Calculated results with some random noise added

Within approximate HSE06, a nearest-neighbor pair of substitutional Y on the Hf sublattice and Mg substituting for Hf in monoclinic HfO2 (remark: the host may rearrange around Mg_Hf–Y_Hf(+2); the host may rearrange around Mg_Hf–Y_Hf(+1)) is found to have a +2/+1 charge-state transition energy above the VBM of -0.08 eV.